Surrogate-model predictions

Crystal	Functional	Remark	Result
P6222 NbSi2(0001) on Cmc21 MoP2(010)	estimated r²SCAN+rVV10	-	work per unit area to separate the interface into two free surfaces 2 J/m2
La (111)/orthorhombic perovskite-structured LaGaO₃ (100) interface	estimated r²SCAN+rVV10	this method failed a lab check: a work of adhesion's change between two substrates	reversible work per unit area to separate the interface into two free surfaces 2.4 J/m2
Co (111) (Fm-3m) covered by TaB₂ (0001) (P6/mmm)	estimated r²SCAN+rVV10	-	work per unit area to separate the interface into two free surfaces 5.6 J/m2
La(111) on MgCO3(10−14) (calcite structure)	estimated r²SCAN+rVV10	this method failed a lab check: a work of adhesion's change between two substrates	reversible work per unit area to separate the interface into two free surfaces 0.6 J/m2
FePt (001) (P4/mmm) covered by Sr₂Ru₃O₁₀ (100) (C2/m)	estimated r²SCAN+rVV10	-	work per unit area to separate the interface into two free surfaces 2.3 J/m2
CaCN₂ (01-12) (R-3m) covered by HfPdSn (110) (F-43m)	estimated r²SCAN+rVV10	-	work per unit area to separate the interface into two free surfaces 1.3 J/m2
Pnma ZrPtGe(100) on P213 PtAl(100)	estimated r²SCAN+rVV10	-	work per unit area to separate the interface into two free surfaces 3.5 J/m2
Zr₃Te (110) (I-4) covered by LaRu₂ (100) (Fd-3m)	estimated r²SCAN+rVV10	-	work per unit area to separate the interface into two free surfaces 4.1 J/m2
Ti₃AlN (100) (Pm-3m) covered by NiMnSb (111) (F-43m)	estimated r²SCAN+rVV10	-	work per unit area to separate the interface into two free surfaces 3.1 J/m2
ZnF₂ (110) (P4₂/mnm) covered by Au (110) (Fm-3m)	estimated r²SCAN+rVV10	this method failed a lab check: work of separation	work per unit area to separate the interface into two free surfaces 0.5 J/m2
K (110)/X1 oxyorthosilicate-structured La₂SiO₅ (100) interface	estimated r²SCAN+rVV10	this method failed a lab check: a work of adhesion's change between two substrates	reversible work per unit area to separate the interface into two free surfaces 0.6 J/m2
Re (0001)/Mo-terminated cubic perovskite-structured SrMoO₃ (001) interface	estimated r²SCAN+rVV10	this method has passed no lab check, and failed one on pairs that react	reversible work per unit area to separate the interface into two free surfaces 2.8 J/m2
SrHfO₃ (001) (Pnma) covered by LaPd₃ (110) (Pm-3m)	estimated r²SCAN+rVV10	this method failed a lab check: work of separation	work per unit area to separate the interface into two free surfaces 1.9 J/m2
CaBr₂ (110) (Pnnm) covered by TaRuSb (110) (F-43m)	estimated r²SCAN+rVV10	-	work per unit area to separate the interface into two free surfaces 0.8 J/m2
CaAg (001) (Cmcm) covered by LaRu₂ (100) (Fd-3m)	estimated r²SCAN+rVV10	-	work per unit area to separate the interface into two free surfaces 2.2 J/m2
AgGaTe₂ (101) (I-42d) covered by Nb₂C (100) (Pnma)	estimated r²SCAN+rVV10	this method failed a lab check: work of separation	work per unit area to separate the interface into two free surfaces 2.3 J/m2